Approximate values from a learned model for possibly hypothetical materials (not simulated directly)

[ML-r2SCAN] Ti [P63/mmc], dilute La solute: E_sol relative to the pure solute element = 1.9 eV
[ML-r2SCAN] C2 Na2 O5 [P-1, no. 2]: G-modulus = 17 GPa